## TiAl(101) (P4/mmm) on a PtSe2(0001) (P-3m1) substrate
ML-r2SCAN+rVV10 results
remark: this method failed a lab check
work of separation: 1.56 J/m²

## NaF(100) (Fm-3m) on a Cr2AlC(0001) (P6_3/mmc) substrate
ML-r2SCAN+rVV10 results
remark: this method failed a lab check
work of separation: 0.71 J/m²

## Fe(110) (Im-3m) on a HfO2(100) (Pca2_1) substrate
ML-r2SCAN+rVV10 results
remark: this method failed a lab check
work of separation: 1.96 J/m²

## Rh(110) (Fm-3m) on a CdF2(110) (Fm-3m) substrate, coincidence cell 2
ML-r2SCAN+rVV10 results
remark: this method failed a lab check
work of separation: 1.50 J/m²

## Pm-3m ScPd3(100) on I-4m2 KGa3(112)
ML-r2SCAN+rVV10 results
remark: this method failed a lab check
work of separation: 2.58 J/m²

## Ba2OTe(001) (P4/nmm) on a MoC(10-10) (P-6m2) substrate
ML-r2SCAN+rVV10 results
remark: this method failed a lab check
work of separation: 0.79 J/m²

## TiS2(0001) (P-3m1) on an InPd(110) (Pm-3m) substrate
ML-r2SCAN+rVV10 results
remark: this method failed a lab check
work of separation: 0.86 J/m²

## BaNiF6(11-20) (R-3m) on a Si(110) (Fd-3m) substrate, coincidence cell 2
ML-r2SCAN+rVV10 results
remark: this method failed a lab check
work of separation: 2.84 J/m²